Estimated by a model fitted to DFT

* tetragonal K$_{2}$HgO$_{2}$(001)/perovskite YCrO$_{3}$(001) junction: ML-predicted r²SCAN+rVV10 separation work 0.48 J/m^2
* C15 ZrW$_{2}$(110)/cubic Cu$_{3}$TaS$_{4}$(110) junction: ML-predicted r²SCAN+rVV10 (remark: this method failed a lab check: work of separation) separation work 3.07 J/m^2
* I4/mmm TiH2(101) on P6422 TaSi2(0001): ML-predicted r²SCAN+rVV10 separation work 2.87 J/m^2
* tetragonal WSi$_{2}$(101)/orthorhombic SrZnO$_{2}$(001) junction: ML-predicted r²SCAN+rVV10 (remark: this method failed a lab check: work of separation) separation work 1.65 J/m^2
* fcc Pt(111)/A15 Nb$_{3}$Au(111) junction: ML-predicted r²SCAN+rVV10 separation work 5.27 J/m^2
* rhombohedral Ni$_{3}$C(10$\bar{1}$4)/B2 TiTc(100) junction: ML-predicted r²SCAN+rVV10 separation work 4.57 J/m^2
* ThO$_{2}$(110) covered by Cu(001): ML-predicted r²SCAN+rVV10 (remark: this method failed a lab check: a work of adhesion's change between two substrates) ideal work of separation (W$_{sep}$) 1.03 J/m^2
* cubic TaN(100)/β-TeO$_{3}$(12$\bar{3}$2) junction: ML-predicted r²SCAN+rVV10 (remark: this method failed a lab check: work of separation) separation work 5.27 J/m^2
* I-4 Ni3P(110) on P4/nmm ThOSe(001): ML-predicted r²SCAN+rVV10 (remark: this method failed a lab check: work of separation) separation work 1.01 J/m^2
* orthorhombic Pd$_{3}$Te$_{2}$(110)/antifluorite Ir$_{2}$P(100) junction: ML-predicted r²SCAN+rVV10 separation work 2.81 J/m^2
* tetragonal TiSb$_{2}$(110)/tetragonal Ti$_{5}$Te$_{4}$(100) junction: ML-predicted r²SCAN+rVV10 separation work 1.13 J/m^2
* N-terminated Ti$_{3}$AlN(111) covered by Zr(0001): ML-predicted r²SCAN+rVV10 (remark: this method has passed no lab check, and failed one on pairs that react) ideal work of separation (W$_{sep}$) 4.08 J/m^2
* Pm-3m YPt3(110) on F-43m AlAs(110): ML-predicted r²SCAN+rVV10 (remark: this method failed a lab check: work of separation) separation work 3.08 J/m^2
* Pmn21 Cu2MgSiSe4(010) on C2/c GdNbO4(22-1): ML-predicted r²SCAN+rVV10 separation work 0.73 J/m^2
* WC-type MoP(10$\bar{1}$1)/P-AuBr(001) junction: ML-predicted r²SCAN+rVV10 (remark: this method failed a lab check: work of separation) separation work 0.95 J/m^2
* P6/mmm YSi2(10-11) on P-3m1 Ge2Sb2Te5(0001): ML-predicted r²SCAN+rVV10 (remark: this method failed a lab check: work of separation) separation work 0.53 J/m^2
* body-centered tetragonal In(001)/hexagonal Nb$_{3}$S$_{4}$(10$\bar{1}$0) junction: ML-predicted r²SCAN+rVV10 separation work 1.47 J/m^2
* rhombohedral MgAl$_{2}$Se$_{4}$(0001)/tetragonal Bi$_{2}$O$_{2}$Se(101) junction: ML-predicted r²SCAN+rVV10 separation work 0.27 J/m^2
* TiSi$_{2}$(001) (Fddd)/trigonal SnS$_{2}$(0001) junction: ML-predicted r²SCAN+rVV10 (remark: this method failed a lab check: work of separation) separation work 1.81 J/m^2
* fcc Al(111)/orthorhombic AgCu$_{2}$PS$_{4}$(010) junction: ML-predicted r²SCAN+rVV10 (remark: this method failed a lab check: work of separation) separation work 0.79 J/m^2
* cubic CoSi(110)/cubic YMg(110) junction: ML-predicted r²SCAN+rVV10 separation work 2.93 J/m^2
* trigonal Ta$_{2}$C(10$\bar{1}$0)/monoclinic Ni$_{3}$Sn$_{4}$(001) junction: ML-predicted r²SCAN+rVV10 separation work 3.73 J/m^2
* L12 ThRh$_{3}$(100)/cubic BaZrO$_{3}$(100) junction: ML-predicted r²SCAN+rVV10 (remark: this method failed a lab check: work of separation) separation work 2.31 J/m^2
* orthorhombic ZrGe$_{2}$(001)/anti-ThCr2Si2-type Gd$_{2}$BiO$_{2}$(103) junction: ML-predicted r²SCAN+rVV10 separation work 1.39 J/m^2
* trigonal SiO$_{2}$(10$\bar{1}$0)/rhombohedral CdCN$_{2}$(01$\bar{1}$2) junction: ML-predicted r²SCAN+rVV10 separation work 2.2 J/m^2
* tetragonal Hf$_{2}$Si(101)/hexagonal BaAgSb(0001) junction: ML-predicted r²SCAN+rVV10 (remark: this method failed a lab check: work of separation) separation work 0.99 J/m^2
* orthorhombic Ru$_{5}$Si$_{3}$(100)/wurtz-stannite Cu$_{2}$ZnSiS$_{4}$(110) junction: ML-predicted r²SCAN+rVV10 (remark: this method failed a lab check: work of separation) separation work 1.72 J/m^2
* orthorhombic Cr$_{3}$C$_{2}$(100)/tetragonal BaTiO$_{3}$(100) junction: ML-predicted r²SCAN+rVV10 (remark: this method failed a lab check: work of separation) separation work 3.05 J/m^2
* A-type Nd$_{2}$O$_{3}$(01$\bar{1}$1)/rhombohedral Ca$_{2}$AsI(0001) junction: ML-predicted r²SCAN+rVV10 separation work 0.29 J/m^2
* rhombohedral KPrO$_{2}$(10$\bar{1}$4)/orthorhombic CaMnO$_{3}$(010) junction: ML-predicted r²SCAN+rVV10 separation work 2.27 J/m^2
* cubic KBr(100)/tetragonal ZrO$_{2}$(001) junction: ML-predicted r²SCAN+rVV10 separation work 0.28 J/m^2
* orthorhombic LaScO$_{3}$(001)/tetragonal Sr$_{2}$ZnN$_{2}$(001) junction: ML-predicted r²SCAN+rVV10 separation work 0.75 J/m^2